Rough figures, taken from calculations and perturbed at random.

At the approximate r²SCAN with HSE06 band edges level, the hole barrier for Ta5Si3 on β-Ga2O3(001) (remark: this method failed its lab check) is 4.09 eV.
The value we adopt for the approximate r²SCAN+rVV10 with HSE06 band edges conduction offset (film less substrate) of SnSe2 (0001) deposited on rhombohedral GeTe (11-20) is -0.40 eV.
Turning to a-HfO2 with a largely disordered PtTi overlayer, interfacial oxygen 2 nm⁻² (remark: a learned potential made the glass), the approximate r2SCAN unrelaxed work of separation amounts to 4.87 J/m².
Property: transition level below conduction band (0/-2); system: a Ga atom occupying an Al lattice site in corundum (alumina) (remark: some electrons of Ga_Al(-2) may be the host's own); approximate HSE06 value: about 0.7 eV.
For GaAs on Ge(001) with N incorporated on Ge sites at the interface (1.55 x 10^14 cm^-2), the approximate r2SCAN energy relative to the main interface site (in place of Ge, in the interior of Ge) is 0.36 eV.
The approximate r2SCAN number for the segregation energy (from the interior of Si0.25Ge0.75) of interstitial Cl at the Ge/Si0.25Ge0.75(001) interface (1.59 x 10^14 cm^-2) (remark: another sort of site lies lower; the alloy is an ordered stand-in) is about -0.08 eV.
In this work, the transition level above valence band (-2/-3) for a vacant Ga site in β-gallium oxide (remark: the host may rearrange around v_Ga(-2); v_Ga can rearrange into a lower defect) at the approximate r2SCAN level is 1.25 eV.
If approximate HSE06 is used for diffusion of the Cl_O-Va_O complex in zircon-type hafnium silicate (I41/amd, No. 141, q = +1) (remark: At the highest saddle the closed shell isn't the lowest electronic state), the resulting top of the highest hop in which the guest moves is about 3.82 eV.
The approximate r2SCAN value of the transition level above valence band (+2/0) for C on N's site next to C on N's site in Si2N2O (Cmc21) is about -0.2 eV.
For the Sc-Y pair (Sc_Hf–Y_Hf) in HfZrO4 (HZO) (Pc, No. 7, alloy with ordered site occupancy), the approximate HSE06 binding energy (positive if they attract) (Fermi level at the conduction band's bottom) is -0.4 eV.
For interstitial Ge (Ge_i) diffusion in GaP (gallium phosphide) (q = +2), the migration barrier (in all three dimensions) expected from approximate r2SCAN is 1.0 eV.
For B in place of Ge or Si at the interface of Si0.5Ge0.5 on Si(001) (1.69×10¹⁴ per cm²) (remark: the alloy is an ordered stand-in), the segregation energy (from the interior of Si) at the approximate HSE06 level of theory is about -0.29 eV.
Here the segregation energy at the deepest site for Mg solute in Pd at 650 K is given by approximate r2SCAN as about 0.16 eV.
[approximate HSE06] The metastable transition level above valence band (0/-1) for S on O's site next to a vacancy of Hf in monoclinic HfO2 (P21/c) (remark: S_O–v_Hf(0) can rearrange into a lower defect; S_O–v_Hf can rearrange into a lower defect) is 3.94 eV.
Turning to LaTe (100) on Ga2Se3 (010) (remark: this method failed a lab check: a barrier's change between two metals on one substrate), the approximate r²SCAN+rVV10 with HSE06 band edges electron barrier amounts to 0.59 eV.
